Estimates, from a fitted model

For each compound: ML-estimated melting point [kelvins]; ML-estimated Debye temperature Θ_D [kelvin]; ML-estimated Hill shear modulus [GPa]
Cu₂SnHgO₄: 1214 270 28.4
Cd₃Sb₄Se₉: 894 170 14.9
Br₁₀Ge₆O₇ [P2₁/m, No. 11]: 466 160 8.2
TlPdNCl₂: 627 150 10.1
Cs₀.₃₇K₀.₆₃Cl: 937 180 8.4
K2HC5O4: 704 290 9.7
Cs₂KCl₃: 888 170 8.5
ScN2 [Fm-3m]: 1937 730 120
BrFe: 850 170 11.3
CaDyBr₅: 959 150 9.0
Hf₅Br₄ [Pbcn, No. 60]: 1586 200 26.4
La₂₆Ru₈In₉: 1069 170 20.7
Bi₄P₂O₁₁: 1326 300 39.6
K3LaF6: 1242 290 15.9